Surrogate-model predictions

surrogate HSE gives a complex of Sc incorporated on the Hf sublattice and Si incorporated on the Hf sublattice in monoclinic hafnium oxide a binding energy (positive if they attract) (between neutral defects) of 0.68 eV.
ML-HSE gives a complex of Cl incorporated on the O sublattice and Ga incorporated on the O sublattice in ceria (CeO2) (remark: shallow levels aren't counted) a transition level above valence band (+1/0) of 2.43 eV.
estimated HSE predicts that a complex of Hf incorporated on the Si sublattice and the Cl interstitial in zircon-type ZrSiO4 has a binding energy (positive if they attract) (Hf_Si(0) + Cl_i(0) → Hf_Si–Cl_i(0)) of 0.5 eV.
ML-estimated HSE predicts that a complex of a substitutional O dopant and the Ni interstitial in diamond (carbon) has a binding energy (positive if they attract) (O_C(-1) + Ni_i(-1) → O_C–Ni_i(-2)) of 3.14 eV.